Calculated results with some random noise added

A nearest-neighbor pair of Y in place of one Hf atom and a F atom occupying an O site in monoclinic HfO2 was studied in approximate HSE06 (remark: at or just beyond a band edge in HSE06), where its transition level above valence band (-1/-2) equals 5.63 eV.
Carbon in place of one nitrogen atom paired with an Y_Al substitution in wurtzite AlN was studied in approximate HSE06, where its transition level above valence band (+3/0) equals 0.96 eV.